Output of a DFT surrogate:

Within ML-r²SCAN+rVV10, K (110) deposited on RuB₂ (210) (ruthenium diboride structure) (remark: this method failed a lab check) is found to have a separation work of 1.48 J/m². Pb (111) deposited on WSi₂ (001) (molybdenum disilicide structure) was studied in ML-r²SCAN+rVV10 (remark: this method failed a lab check), where its separation work equals 1.46 J/m².